Estimated by a model fitted to DFT

Within ML-HSE06 hybrid DFT, interstitial Te (Teᵢ) diffusion in β-Si₃N₄ (q = +2) is found to have a migration barrier of 0.27 eV.
Interstitial Mn (Mnᵢ) diffusion in 4H-SiC (q = +2) was studied in estimated r2SCAN meta-GGA, where its migration barrier equals 2.85 eV.
Within ML-r2SCAN meta-GGA, interstitial Pd (Pdᵢ) diffusion in zinc blende GaAs (q = 0) is found to have a migration barrier of 0.36 eV.
Interstitial Hf (Hfᵢ) diffusion in orthorhombic Si₂N₂O (q = +4) was studied in surrogate r2SCAN meta-GGA, where its migration barrier equals 1.55 eV.
Interstitial Nb (Nbᵢ) diffusion in zinc blende GaSb (q = +1) was studied in ML-estimated HSE06 hybrid DFT, where its migration barrier equals 1.29 eV.
V_S-mediated Si_S diffusion in zinc blende ZnS (q = 0) was studied in surrogate HSE06 hybrid DFT, where its migration barrier equals 2.19 eV.
Within ML-r2SCAN meta-GGA, interstitial C (Cᵢ) diffusion in rutile GeO₂ (q = +4) is found to have a migration barrier of 1.28 eV.
Within estimated HSE06 hybrid DFT, interstitial Se (Seᵢ) diffusion in α-quartz SiO₂ (q = +1) is found to have a migration barrier of 0.69 eV.